Approximate values: calculated results with some random noise added.

At the approximate r2SCAN with HSE06 band edges level, the electron barrier for Nb3Te on H-terminated diamond(001) (remark: this method failed its lab check) is 5.00 eV.
Estimated electron barrier for CuAl on top of BAs (001) (remark: this method failed its lab check) (approximate r2SCAN with HSE06 band edges): 1.04 eV.
[approximate r2SCAN with HSE06 band edges] The electron barrier for PdSn3 on top of 3C-SiC (110) (remark: this method failed its lab check) is about 1.17 eV.
According to approximate r2SCAN+rVV10 with HSE06 band edges, the electron barrier for 1L MoSSe (S side down) contacted by ZrTe2 (remark: this method failed a lab check: a barrier's change between two contacts, against spectra) equals 0.15 eV.
Method: approximate r2SCAN with HSE06 band edges; property: electron barrier; structure: Pt on 3C-SiC(001) (remark: this method failed its lab check); value: about 0.3 eV.
Density functional theory with approximate r2SCAN with HSE06 band edges puts the electron barrier for ZrCo2 on top of Si (111) (remark: this method failed its lab check) at 0.3 eV.
The approximate r2SCAN+rVV10 with HSE06 band edges functional places the electron barrier for Fd-3m LaRu2(110) on Fm-3m PbS(110) (remark: this method failed a lab check: a barrier's change between two metals on one substrate) at -0.23 eV.
For Ba2ZnBi2 (010) covered by NbC (100) (remark: this method failed a lab check: a barrier's change between two metals on one substrate), the electron barrier expected from approximate r2SCAN+rVV10 with HSE06 band edges is about 0.6 eV.
